{"compound": "Ga2O3", "space_group": "C2/m", "system": "N on O's site", "method": "ML-r2SCAN meta-GGA", "remark": "further charges may be stable", "ε(-/0) − E_v [eV]": 2.90}
{"compound": "In7GaP8", "space_group": "F-43m", "system": "Se on P's site", "method": "ML-r²SCAN+rVV10 with HSE06 band edges", "remark": "further charges may be stable", "ε(-/0) − E_v [eV]": 1.71}